At the ML-DFT (r2SCAN) level, YAlB<sub>4</sub> (Pbam) shows an electron-phonon resistivity at 300 K of 13.0 uOhm cm.